A fitted model's guesses for known or invented materials (not first-principles results):

* Al3Sc(111) on SiC(110) (zinc blende structure): ML-r²SCAN+rVV10 (remark: this method failed a lab check) work of separation (WoS) 2.72 J m⁻²
* MoSi2(001) (molybdenum disilicide structure) with a Cr(110) overlayer: ML-r²SCAN+rVV10 (remark: this method failed a lab check) work of separation (WoS) 4.22 J m⁻²
* LiYF4(101) (scheelite structure) with an Ag(111) overlayer: ML-r²SCAN+rVV10 (remark: this method failed a lab check) work of separation (WoS) 0.38 J m⁻²
* Mo-ended Mo3Si(001) (A15 structure) with a Co(0001) overlayer: ML-r²SCAN+rVV10 (remark: this method failed a lab check) work of separation (WoS) 4.00 J m⁻²